Formula & Symmetry & Theory & Static dielectric constant κ \\
\hline
Cu2InBS4 & I-4 & ML-r2SCANh & 9 \\
AgCrP2Te6 & C2, No. 5 & ML-r2SCAN+rVV10 and PBEsol+U & 23 \\
CdSb2 & I4122 & ML-HSEsol & 24 \\
Er2CdS4 spinel & - & ML-r²SCAN & 13 \\
MgNiGe3O8 & R-3m & ML-r²SCAN & 9 \\
Na5TaGa2O8 & P2_1, No. 4 & ML-r²SCAN & 9 \\
Ni6MnO8 & Fm-3m, No. 225 & ML-r2SCAN+U and HSE06 & 10 \\
RbSbSe2 & C2/c, No. 15 & ML-r2SCAN and HSE06 & 12 \\
Cs3Sc(PO4)2 & P-3m1, No. 164 & ML-r²SCAN & 11 \\
MnFeGaO4 & Imma, No. 74 & ML-r2SCAN+U, with HSE06's ε∞ & 14 \\
CsKAgSb & Pc & ML-r2SCAN and r2SCAN+rVV10 & 11 \\
BaZnSiS4 & Ama2, No. 40 & ML-r²SCAN & 8 \\
NiAlO2 & P2_1, No. 4 & ML-r2SCAN+U, with HSE06's ε∞ & 11 \\
La3NF6 & Pbcm, No. 57 & ML-r²SCAN & 15 \\
InAlSnO5 & P-1, No. 2 & ML-r2SCANh & 10 \\
Fe2SF3 & Amm2, No. 38 & ML-r2SCAN+U and HSE06 & 11 \\
CsK2Ca2Cl7 & I4/mmm, No. 139 & ML-r2SCAN and r2SCAN+rVV10 & 8 \\
Ba3V2O3S4 & P63 & ML-r2SCANh & 12 \\
Sr4ZrRuO8 & Cmmm, No. 65 & ML-PBEsol+U & 25 \\
YGaAlN3 & Cc & ML-r²SCAN & 12 \\
SrGeTeO6 & P-31c, No. 163 & ML-r2SCAN and HSE06 & 9 \\
MgGa4O7 & Pmn2_1, No. 31 & ML-r²SCAN & 7 \\
Al4SnO8 & R3m, No. 160 & ML-HSEsol & 8 \\
Li12Y4Se9S3 & P-1 & ML-r²SCAN & 12 \\